Estimated by a model fitted to DFT

ML-predicted r2SCAN+rVV10 gives Pm-3m ScAl3(111) on P63/mmc Ti(0001) a work of separation of 3.78 J/m².
ML-predicted r2SCAN+rVV10 gives tetragonal Nb3B2(100)/B3 aluminum antimonide (110) (remark: this method failed a lab check: work of separation) a work of separation of 2.88 J/m².
ML-predicted r2SCAN+rVV10 predicts that Fm-3m KBr(110) on R-3m RbNdSe2(10-14) has a work of separation of 0.32 J/m².
ML-predicted r2SCAN+rVV10 predicts that Pnma Cr3C2(100) on C2/m Al2O3(100) (remark: this method failed a lab check: work of separation) has a work of separation of 1.75 J/m².
ML-predicted r2SCAN+rVV10 predicts that the titanium dioxide (001) (brookite type)/titanium nitride (001) interface (remark: this method failed a lab check: a work of adhesion's change between two substrates) has a work of separation of 1.41 J/m².
ML-predicted r2SCAN+rVV10 predicts that hexagonal tantalum diboride (0001)/cubic LaNi2(100) has a work of separation of 4.05 J/m².
ML-predicted r2SCAN+rVV10 predicts that cubic ScPd3(110)/cubic FeNi3(110) has a work of separation of 3.4 J/m².
ML-predicted r2SCAN+rVV10 gives cubic ScPt(110)/B3 aluminum antimonide (110) (remark: this method failed a lab check: work of separation) a work of separation of 1.47 J/m².
ML-predicted r2SCAN+rVV10 predicts that tetragonal BaAl2Te4(100)/cubic potassium chloride (100) has a work of separation of 0.17 J/m².
ML-predicted r2SCAN+rVV10 predicts that hexagonal niobium diselenide (0001)/rhombohedral Ba2PCl(0001) (remark: this method failed a lab check: work of separation) has a work of separation of 0.3 J/m².
ML-predicted r2SCAN+rVV10 predicts that cubic zinc telluride (110)/cubic pyrochlore calcium pyroniobate (110) has a work of separation of 0.34 J/m².
ML-predicted r2SCAN+rVV10 predicts that Sb(0001) on Ni2B(112) (CuAl2 structure) (remark: this method has passed no lab check, and failed one on pairs that react) has a work of separation of 1.95 J/m².